# Estimates from a network trained on simulations for real and hypothetical materials

[ML-r2SCAN+rVV10] (010) Pb3Lu2Sn3S12 surface [Pmc21]: ionization energy = 5.97 eV
[ML-r2SCAN with HSE06 band edges] CdGeAsP [I212121], substitutional O on the P site, at the chemical potential limit most favorable to the defect (remark: further charges may be stable): defect formation enthalpy with the Fermi energy at midgap = 1.95 eV
[ML-HSE06] Bi2Ge3Te6 [Cm]: predicted VBM–CBM gap = 0.56 eV
[an ML model of the study of adsorption in HSE06+D4 (starting from r2SCAN's structures)] (001) HgP2 surface [P43212]: adsorption energy ΔE_S calculated with HSE06+D4 = 0.19 eV
[ML-r2SCAN+rVV10] cubic TiCoSb(110) grown on orthorhombic CaSc2O4(001) (remark: this method failed a lab check): work of separation per unit area = 1.51 J m-2
[ML-r2SCAN+rVV10] bilayer TaTeO (remark: this method failed a lab check): separation energy per unit area = 0.351 J m-2
[ML-r2SCAN] Os3Sr on amorphous Al2O3 (remark: a learned potential made the glass): work per unit area to separate the interface without relaxation = 1.76 J m-2
[ML-r2SCAN] (301) AlSb2O6 surface [P42/mnm]: surface formation energy = 0.63 J m-2
[ML-r2SCAN] Sn2CoAuC [P4/mmm]: shear modulus G = 51 GPa
[ML-r2SCAN] Sr3PO2N2F [C2/c]: shear modulus G = 45.7 GPa
[ML-r2SCAN+rVV10] (010) Ba4Mg35Te31S8 surface [Pbcm]: surface formation energy = 0.54 J m-2
[ML-r2SCAN] amorphous iron-nickel-boron (87 at.% Fe, 6 at.% Ni and 7 at.% B) (remark: a learned potential made the glass; the modulus is about 15% above a fully relaxed glass's): Young's modulus of elasticity = 149 GPa
[ML-r2SCANh] yttrium indium oxide [I-4]: static dielectric constant = 14.2
[ML-r2SCAN+rVV10] Na2CaBr4 [C2/m]: mh = 2.19 m₀
[ML-r2SCAN, from the Fermi surface] CaLaN [P3m1]: mean free-carrier plasma frequency ωpl = 2.43 eV
[ML-r2SCAN+rVV10] BiNbF7 [Cmmm]: E_form = -2.97 eV atom⁻¹
[ML-r2SCAN+rVV10 with HSE06 band edges] cubic LiCl(100) on top of rhombohedral SrZrN2(10-14): VBO (LiCl relative to SrZrN2) = -3.38 eV
[ML-r2SCAN] GdCuOS [P4/nmm]: electron band mass = 0.40 m₀
[ML-r2SCAN with HSE06 band edges] Mg2Sn2AsP3 [C2], Sn-on-Mg antisite defect, at the chemical potential limit most favorable to the defect (remark: further charges may be stable): defect formation enthalpy with the Fermi energy at midgap = 0.68 eV
[ML-RPBE] (100) W3Si2 surface [I41/amd]: DFT (RPBE) adsorption energy for O* = -1.08 eV
[ML-r2SCAN+rVV10 with HSE06 band edges] Cmcm InBr(110) on R-3 MnTiO3(0001): VBO (InBr relative to MnTiO3) = 1.36 eV
[ML-r2SCAN] (100) FrYS4 surface [P4/nbm]: ionization energy = 4.34 eV
[ML-r2SCAN] non-crystalline Al-La-Ti-O (cation ratio Al:La:Ti = 64:32:4) (remark: a learned potential made the glass): static dielectric constant ε0 = 14.4
[ML-HSE06] ZnRaSi2N4 [I-4], N vacancy (remark: further charges may be stable): donor level (0/+) above Ev = 3.09 eV
[ML-HSE06] Ga2SiO5 [Pnma], substitutional P on the Si site (remark: further charges may be stable): acceptor level (-/0) above Ev = 5.17 eV
[ML-r2SCAN+U+rVV10] (011) CuGaCrO4 surface [C2221]: ionization energy = 5.87 eV
[ML-r2SCAN+rVV10 with HSE06 band edges] orthorhombic OsAs2(001) contacted by fcc Cu(100) (remark: this method failed a lab check): Schottky barrier to the conduction band = 0.83 eV
[ML-r2SCAN+rVV10 with HSE06 band edges] Mg3Te2Se [Cc], substitutional F on the Te site, at the chemical potential limit most favorable to the defect (remark: further charges may be stable): defect formation enthalpy with the Fermi energy at midgap = 1.38 eV
[ML-r2SCAN] Al alloyed with F (T = 750 K): grain boundary segregation free energy = -0.73 eV
[ML-r2SCAN+rVV10] CsScP2Se6 [P212121]: E_form = -0.89 eV atom⁻¹
[ML-r2SCAN+rVV10] non-crystalline Si/Hf-doped Al2O3 (17 cation % Si and 7 cation % Hf) (remark: a learned potential made the glass): density = 3.59 g/cm³
[ML-r2SCAN+rVV10 with HSE06 band edges] orthorhombic K2Se3(110) on top of chalcopyrite CuAlTe2(110): VBO (K2Se3 relative to CuAlTe2) = -0.70 eV